Compound; Space group; System; Method; Remark; Result
YTa3O9; C2/m, No. 12; Ta_i center, in the growth that favours it most; ML-r2SCAN with HSE06 band edges; further charges may be stable; defect formation energy at mid-gap -2.72 eV
Ti3CAsO; P-3m1, No. 164; -; ML-DFT (r2SCAN); -; compression modulus 188 GPa
1L-InSe contacted by Ir(100); -; -; ML-r2SCAN+rVV10 with HSE06 band edges; this method failed a lab check; φ_Bn 0.75 eV
crystalline TiMn gate electrode on amorphous HfO2, with 2 O/nm² at the interface; -; -; ML-DFT (r2SCAN); "a learned potential made the glass; this method failed a lab check"; effective workfunction Φ_eff 3.71 eV
Ag3NbS4; P-43m, No. 215; Cl_S center; ML-hybrid DFT (HSE06); further charges may be stable; transition level ε(0/1+) measured from the VBM 1.34 eV
amorphous Zn39Se35S26; -; -; ML-r2SCAN with HSE06's shift; "a learned potential made the glass; this method failed a lab check"; predicted Tauc gap 2.22 eV
Ca2Y4Fe4Si3Ge5; I4/mmm, No. 139; -; ML-DFT (r2SCAN); -; direction-averaged coefficient of linear thermal expansion (CLTE) at 300 K 11.6 ×10⁻⁶ K⁻¹
CuAlS2; I-42d; Mg on Cu's site; ML-r2SCAN with HSE06 band edges; further charges may be stable; transition level ε(1-/0) measured from the VBM 2.90 eV